Surrogate-model predictions

ML-hybrid DFT (HSE06) predicts that a defect pair of a lithium dopant on a boron site and a niobium dopant on a boron site (Li_{B}–Nb_{B}) in h-BN [P6_3/mmc] (remark: shallow levels aren't counted) has a (2+/+) thermodynamic transition level above the valence band edge of 0.69 eV.

ML-hybrid DFT (HSE06) gives a defect pair of a nitrogen dopant on an oxygen site and nitrogen in an interstitial position (N_{O}–N_{i}) in monoclinic HfO2 (remark: shallow levels aren't counted) a (2-/4-) thermodynamic transition level above the valence band edge of 4 eV.